Estimated by a model fitted to DFT

InGaZnO4 in P2/m, Cd on In's site next to interstitial vanadium (V, which isn't a vacancy), an ordered alloy
functional: ML-estimated hybrid DFT (HSE06)
binding energy (positive if they attract) (Fermi level at the conduction band's bottom): 0.68 eV

cubic ZnSe, nearest-neighbour configuration of Se occupying one Zn site and substitutional Zn on the Se site
functional: surrogate HSE06
binding energy of the neutral pair: 2.69 eV

HfO2 in Pca21, single Co interstitial directly beside Be at a site normally held by Hf
functional: estimated HSE06
stabilization energy of the pair in Be_Hf(-2) + Co_i(+2) → Be_Hf–Co_i(0): 2.24 eV

hafnon, HfSiO4, Be_Hf substitutional defect and the O vacancy on neighbouring sites
functional: ML-predicted HSE06
binding energy, neutral complex from neutral partners: 7.02 eV

4H-SiC, Ge substituting for C next to Sc in place of one Si atom
functional: estimated HSE06
energy gain upon Ge_C(+1) + Sc_Si(0) → Ge_C–Sc_Si(+1): 0.9 eV

rhombohedral LaAlO3, Cd occupying one La site with substitutional Fe on the Al site as its nearest neighbour
functional: ML-predicted HSE06
pair binding energy (Cd_La(0) + Fe_Al(+1) → Cd_La–Fe_Al(+1)): 0.52 eV

zinc-blende GaSb, interstitial Mn paired with a single La atom replacing Ga at nearest-neighbour distance
functional: ML-HSE06
binding energy with pair and constituents neutral: 0.18 eV

bixbyite In2O3 in Ia-3, S on O's site next to Si on In's site
functional: ML-estimated HSE06
charge-neutral pair binding energy: 0.58 eV

beta-Ga2O3 in C2/m, P occupying one Ga site and one Mo atom in place of a host Ga atom side by side
functional: ML-predicted HSE06
fixed-charge binding energy (q = +4): -1.11 eV

cubic diamond (C), Be in place of one C atom next to an extra, interstitial Cu atom
functional: surrogate HSE06
binding energy for all-neutral constituents: 5.54 eV

monoclinic ZrO2, barium substituting for zirconium next to interstitial cobalt
functional: ML-predicted HSE06
energy gain upon Ba_Zr(-2) + Co_i(0) → Ba_Zr–Co_i(-2): 0.39 eV

Ge-I, F_i-Fe_i complex
functional: ML-HSE06
binding energy for E_F pinned at the conduction band's bottom: 0.31 eV

α-quartz SiO2, one As atom in place of a host Si atom paired with Be at a site normally held by Si at nearest-neighbour distance
functional: surrogate HSE06
defect-pair binding energy for As_Si(-1) + Be_Si(-2) → As_Si–Be_Si(-3): -1.36 eV

zinc-blende GaAs, V_Ga defect and a single Se atom replacing As side by side
functional: ML-estimated HSE06
binding energy for all-neutral constituents: 2.01 eV

wurtzite AlN in P63mc, nearest-neighbor pair of Sb in place of one Al atom and Cd in place of one Al atom
functional: surrogate HSE06
binding energy (positive if they attract) (between neutral defects): 3.3 eV

zinc-blende InP in F-43m, nearest-neighbor pair of sodium in place of one indium atom and a Cd_In substitution
functional: estimated HSE06
binding energy (positive if they attract) (Cd_In(-1) + Na_In(-1) → Cd_In–Na_In(-2)): -0.09 eV